WP₂ (010)/Ru (0001) stack, lattice match 2; ML-r²SCAN+rVV10 (remark: this method failed a lab check); interface separation energy 3.36 J/m^2